ML estimates (not first-principles results).

1. KxAg1−xTaO3 (x = 0.5)/PbTiO3 heterostructure, strained to Ba0.5Pb0.5SnO3 (001): an ML model of a dielectric-dependent hybrid + SOC (remark: this method failed a lab check) electron barrier from K0.5Ag0.5TaO3 into PbTiO3 -0.3 eV
2. β-Al1.5In0.5O3/β-Ga2O3 on β-AlIn0.5Ga0.5O3(010): an ML model of a dielectric-dependent hybrid + SOC (remark: this method failed a lab check) electron barrier from β-Al1.5In0.5O3 into β-Ga2O3 -0.8 eV
3. CaxPb1−xHfO3 (x = 0.5)/Y0.5Bi0.5Sc0.75Lu0.25O3 heterostructure, strained to BiSc0.25In0.75O3 (001): an ML model of a dielectric-dependent hybrid + SOC (remark: this method failed a lab check) electron barrier from Ca0.5Pb0.5HfO3 into Y0.5Bi0.5Sc0.75Lu0.25O3 -0.5 eV
4. SrZr0.5Sn0.5O3/KTaO3 on KTa0.75Nb0.25O3(001): an ML model of a dielectric-dependent hybrid + SOC (remark: this method failed a lab check) electron barrier from SrZr0.5Sn0.5O3 into KTaO3 -2.6 eV
5. KTaO3/YInxLu1−xO3 (x = 0.75) heterostructure, strained to NaNbO3 (001): an ML model of a dielectric-dependent hybrid + SOC (remark: this method failed a lab check) electron barrier from KTaO3 into YIn0.75Lu0.25O3 2.0 eV
6. PbHfO3/PbZrO3 on BaZr0.75Hf0.25O3(001): an ML model of a dielectric-dependent hybrid + SOC (remark: this method failed a lab check) electron barrier from PbHfO3 into PbZrO3 0.1 eV
7. PbHfxSn1−xO3 (x = 0.25)/CaSnO3 heterostructure, strained to CaTi0.75Ge0.25O3 (001): an ML model of a dielectric-dependent hybrid + SOC (remark: this method failed a lab check) electron barrier from PbHf0.25Sn0.75O3 into CaSnO3 0.7 eV
8. KTaO3/BiAlxSc1−xO3 (x = 0.25) heterostructure, strained to PbHf0.75Ti0.25O3 (001): an ML model of a dielectric-dependent hybrid + SOC (remark: this method failed a lab check) electron barrier from KTaO3 into BiAl0.25Sc0.75O3 0.4 eV
9. La0.5Bi0.5Al0.75Sc0.25O3/KNbO3 heterostructure, strained to LaIn0.5Lu0.5O3 (001): an ML model of a dielectric-dependent hybrid + SOC (remark: this method failed a lab check) electron barrier from La0.5Bi0.5Al0.75Sc0.25O3 into KNbO3 -1.3 eV
10. β-(AlxGa1−x)2O3 (x = 0.625)/β-(AlxGa1−x)2O3 (x = 0.375) heterostructure, strained to β-Ga2O3 (010): an ML model of a dielectric-dependent hybrid + SOC (remark: this method failed a lab check) electron barrier from β-Al1.25Ga0.75O3 into β-Al0.75Ga1.25O3 -0.5 eV
11. BaTiO3/NaSbO3 heterostructure, strained to Ba0.5Sr0.5TiO3 (001): an ML model of a dielectric-dependent hybrid + SOC (remark: this method failed a lab check) electron barrier from BaTiO3 into NaSbO3 -1.1 eV
12. SrxPb1−xTiO3 (x = 0.5)/LaAlxSc1−xO3 (x = 0.25) heterostructure, strained to SrTiO3 (001): an ML model of a dielectric-dependent hybrid + SOC (remark: this method failed a lab check) electron barrier from Sr0.5Pb0.5TiO3 into LaAl0.25Sc0.75O3 2.7 eV
13. β-Ga2O3/β-Al1.25In0.5Ga0.25O3 heterostructure, strained to β-AlGaO3 (001): an ML model of a dielectric-dependent hybrid + SOC (remark: this method failed a lab check) electron barrier from β-Ga2O3 into β-Al1.25In0.5Ga0.25O3 0.4 eV
14. CaZrxSn1−xO3 (x = 0.25)/KTaO3 heterostructure, strained to KTaO3 (001): an ML model of a dielectric-dependent hybrid + SOC (remark: this method failed a lab check) electron barrier from CaZr0.25Sn0.75O3 into KTaO3 -1.3 eV
15. Ba0.5Sr0.5HfO3/PbHf0.25Ti0.75O3 on CaZrO3(001): an ML model of a dielectric-dependent hybrid + SOC (remark: this method failed a lab check) electron barrier from Ba0.5Sr0.5HfO3 into PbHf0.25Ti0.75O3 -2.1 eV
16. β-(AlxGa1−x)2O3 (x = 0.375)/β-(AlxIn1−x)2O3 (x = 0.75) heterostructure, strained to β-Al0.5Ga1.5O3 (010): an ML model of a dielectric-dependent hybrid + SOC (remark: this method failed a lab check) electron barrier from β-Al0.75Ga1.25O3 into β-Al1.5In0.5O3 0.0 eV
17. PbTiO3/KNbO3 heterostructure, strained to NaTa0.75Nb0.25O3 (001): an ML model of a dielectric-dependent hybrid + SOC (remark: this method failed a lab check) electron barrier from PbTiO3 into KNbO3 -0.6 eV
18. PbZrxHf1−xO3 (x = 0.5)/LaLuO3 heterostructure, strained to LaScO3 (001): an ML model of a dielectric-dependent hybrid + SOC (remark: this method failed a lab check) electron barrier from PbZr0.5Hf0.5O3 into LaLuO3 3.1 eV
19. β-(AlxGa1−x)2O3 (x = 0.75)/β-(InxGa1−x)2O3 (x = 0.25) heterostructure, strained to β-In0.25Ga1.75O3 (010): an ML model of a dielectric-dependent hybrid + SOC (remark: this method failed a lab check) electron barrier from β-Al1.5Ga0.5O3 into β-In0.5Ga1.5O3 -1.8 eV
20. β-Al1.25In0.25Ga0.5O3/β-AlInxGa1−xO3 (x = 0.25) heterostructure, strained to β-Al0.25Ga1.75O3 (001): an ML model of a dielectric-dependent hybrid + SOC (remark: this method failed a lab check) electron barrier from β-Al1.25In0.25Ga0.5O3 into β-AlIn0.25Ga0.75O3 -0.1 eV
21. SrxPb1−xZrO3 (x = 0.5)/SrSnxTi1−xO3 (x = 0.5) heterostructure, strained to KTaO3 (001): an ML model of a dielectric-dependent hybrid + SOC (remark: this method failed a lab check) electron barrier from Sr0.5Pb0.5ZrO3 into SrSn0.5Ti0.5O3 -0.1 eV
22. β-In0.25Ga1.75O3/β-Al1.25Ga0.75O3 on β-Ga2O3(001): an ML model of a dielectric-dependent hybrid + SOC (remark: this method failed a lab check) electron barrier from β-In0.25Ga1.75O3 into β-Al1.25Ga0.75O3 1.3 eV
23. SrSnO3/CaSnxGe1−xO3 (x = 0.75) heterostructure, strained to KTaO3 (001): an ML model of a dielectric-dependent hybrid + SOC (remark: this method failed a lab check) electron barrier from SrSnO3 into CaSn0.75Ge0.25O3 0.1 eV
24. PbSnxTi1−xO3 (x = 0.5)/Ba0.5Sr0.5Sn0.5Ti0.5O3 heterostructure, strained to AgTa0.75Nb0.25O3 (001): an ML model of a dielectric-dependent hybrid + SOC (remark: this method failed a lab check) electron barrier from PbSn0.5Ti0.5O3 into Ba0.5Sr0.5Sn0.5Ti0.5O3 0.9 eV